Estimates, from a fitted model

For each compound: ML-estimated highest phonon frequency ω_max [THz]; ML-estimated formation enthalpy [eV/atom]
Cs6Ta4S25 (C2/c, #15), 15.7, -0.94
RbB8, 35.4, -0.11
SrReH9, 62.5, -0.22
Bi0.8Sb1.2Te3, 4.60, -0.13
BVO4, 36.7, -2.42
LiScTe2, 8.81, -1.36
YbMg2TaTi2O10, 25.4, -3.35
BeAl1.9917Cr0.0063Se0.0004Fe0.0016O4, 27.0, -3.42
La6S4BrAs3, 8.53, -2.18
Ca2.2Sm1.8Bi3, 5.20, -1.03
Tl3Se2, 4.92, -0.33
Ge3Ba5O11, 23.6, -2.77
Ag4S5O17, 37.2, -1.21
TmHSeO5, 53.4, -1.95
Li3AuSe2 (I4132, #214), 11.2, -1.03
LiCl0.3Br0.7, 6.35, -1.91
LaV6Se8, 8.48, -1.08
Sr2Fe0.12Ni0.88TeO6, 22.6, -2.27
Ca3P2, 8.91, -1.28
Nd4N2O3, 16.2, -2.81
Rb1.8K0.2PdC2, 56.3, -0.04
Na0.044Ag0.066H0.15MnO2.05, 30.5, -1.81
Zr0.9902Ir0.0202Hf0.0097Si0.9709P0.0073O4, 30.2, -3.49
ErTl0.9Rb0.1O2, 15.8, -2.67
La2Li0.64Cu0.36O4, 19.6, -3.18
Na4Mg0.6Zn8.4Sb9 (C2/m, #12), 6.41, -0.28
Cr6CoI10, 8.27, -0.56
MgCdGe2As4, 9.47, -0.23